Estimated by a model fitted to DFT

- zinc-blende SiC, substitutional Pd on the C site directly beside B occupying one C site: surrogate HSE06 (remark: shallow levels aren't counted) (+1/0) level measured from the valence band maximum 1.09 eV